the sodium uranium bromide NaUBr6 (space group P-31m) was studied in ML-r2SCAN+rVV10 shifted to the HSE06 gap, where its double refraction at long wavelengths equals 0.0185.
Within ML-r2SCAN+U shifted to the HSE06 gap, the sodium aluminum fluoride Na5Al3F14 (space group P21/c) is found to have a double refraction at long wavelengths of 0.0022.
In6Zn9LiRbSiSe21 (space group P-1) was studied in ML-r2SCAN+rVV10 shifted to the HSE06 gap, where its double refraction at long wavelengths equals 0.036.
Within ML-r2SCAN+U+rVV10 shifted to the HSE06 gap, GeV2F6 (space group P21/c) is found to have a double refraction at long wavelengths of 0.040.
Within ML-r2SCAN shifted to the HSE06 gap, the Cs-Au compound CsAu (space group I41md) is found to have a double refraction at long wavelengths of 0.0195.
ThNCl7Te (space group P21/c) was studied in ML-r2SCAN+rVV10 shifted to the HSE06 gap, where its double refraction at long wavelengths equals 0.082.
Within ML-r2SCAN shifted to the HSE06 gap, K4AmO5 (space group I4) is found to have a double refraction at long wavelengths of 0.179.
Ag2CdC2O6 (space group Ima2) was studied in ML-r2SCAN shifted to the HSE06 gap, where its double refraction at long wavelengths equals 0.116.
Within ML-r2SCAN+U shifted to the HSE06 gap, TlUBr6 (space group R-3m) is found to have a double refraction at long wavelengths of 0.0180.
Within ML-r2SCAN+rVV10 shifted to the HSE06 gap, Tl2CeAcSe4 (space group P2/m) is found to have a double refraction at long wavelengths of 0.0233.
Within ML-r2SCAN+rVV10 shifted to the HSE06 gap, Pb2Np2PuCs5Se3S6 (space group P-1) is found to have a double refraction at long wavelengths of 0.196.
Within ML-r2SCAN shifted to the HSE06 gap, Mg2Na2SeO6 (space group C2/m) is found to have a double refraction at long wavelengths of 0.056.
the barium aluminum zirconium oxide BaAl2ZrO6 (space group R32) was studied in ML-r2SCAN shifted to the HSE06 gap, where its double refraction at long wavelengths equals 0.034.
TaOCl3 (space group P1) was studied in ML-r2SCAN shifted to the HSE06 gap, where its double refraction at long wavelengths equals 0.118.
Within ML-r2SCAN+U shifted to the HSE06 gap, ThNiTeO6 (space group P-31c) is found to have a double refraction at long wavelengths of 0.041.
Y2Sr7B4SbSe2O15 (space group P21/c) was studied in ML-r2SCAN shifted to the HSE06 gap, where its double refraction at long wavelengths equals 0.088.